Machine-learning estimates, not calculations

When the tin-zinc pair (Sn_Al–Zn_Al) in alpha-Al2O3 is calculated with surrogate HSE06 (remark: shallow levels aren't counted), the double donor level (2+/+) above Ev is 0.15 eV.
When Mg on Ga's site next to Mo on Ga's site in β-Ga2O3 (C2/m) is calculated with ML-estimated HSE06, the pair binding energy for Mg_Ga[-] + Mo_Ga[+] ⇌ (Mg_Ga–Mo_Ga)[0] (positive means attraction) is 0.48 eV.